{"compound": "Ti9NiMo2P4", "space_group": "P-3m1", "method": "ML-r2SCAN", "N(EF) [per eV per atom]": 0.7}